# ML estimates for real and hypothetical materials (not first-principles results)

Compound; Space group; Method; Result
Ni₃SnO₅; P1̄; ML-r2SCAN+U shifted to the HSE06 gap; η_max of an ideal 0.5 μm thick solar cell (direct transitions only) 0.7 %
La₆CoTe₅; C2/m; ML-r2SCAN+rVV10; elastic stiffness constant C66 27.4 GPa